Estimates, from a fitted model

For each compound: ML-estimated formation enthalpy [eV/atom]; ML-estimated room-temperature thermal conductivity [W/(cm K)]; ML-estimated bulk modulus [GPa]; ML-estimated volume per atom [Å³]
Cl$_{2}$Te: -0.51 0.012 14.9 29.7
CrGaO$_{3}$: -2.3 0.068 220 9.72
CsF$_{2}$I: -2.0 0.0069 15.2 26.2
N$_{3}$O$_{2}$: 0.28 0.031 8.4 13.73
I$_{6}$SbTl$_{3}$: -0.50 0.0030 15.2 40.7
TeP2 (C2/m): -0.04 0.053 26.3 24.8
Li$_{4}$O$_{4}$Pt: -1.7 0.033 81 9.60
K6InSe4Cl (P63mc): -1.4 0.009 20.1 32.5
Tm8S: -0.52 0.057 54 28.2
BiRu: 0.17 0.10 112 20.7
Al$_{3}$H$_{2}$: 0.01 0.40 54 13.06
F$_{14}$HfNa$_{2}$Rb$_{2}$Sb$_{2}$: -3.0 0.0074 27.6 16.21
F$_{3}$I: -1.3 0.011 13.5 17.30
Ge$_{2}$K: -0.20 0.073 30.3 27.3
CsEu$_{3}$O$_{4}$: -3.0 0.019 78 18.72
Br$_{6}$Cs$_{3}$Pr: -2.2 0.0046 13.2 43.3
Cu$_{2}$O$_{4}$Si (Pnma): -1.8 0.046 100 10.72
CaP: -1.2 0.040 58 24.3
Sb$_{3}$Tb$_{5}$: -1.1 0.053 69 27.5
Eu$_{3}$FSe$_{4}$: -2.4 0.014 66 23.6
Ga5As3: -0.27 0.075 58 21.5
O$_{9}$Rb$_{2}$Sn$_{3}$Ti (P$\bar{3}$c1): -2.3 0.022 107 14.67
Mg$_{5}$Si$_{4}$: -0.16 0.053 59 19.82
Ho2Sr2O5: -3.6 0.020 112 15.59
Ho2FeCu: -0.15 0.13 71 20.4
Na3Nb2: 0.24 0.26 23.2 28.1
MgNi$_{5}$: -0.12 0.56 150 12.22
AuP$_{3}$: -0.11 0.058 75 19.17
CaRu$_{3}$: 0.06 0.18 157 16.79
Ir4N: 0.26 0.33 351 12.68
Ru$_{3}$Se$_{2}$: -0.22 0.080 162 15.97
Ta$_{0.92}$As$_{0.85}$P$_{0.15}$: -0.66 0.070 191 17.17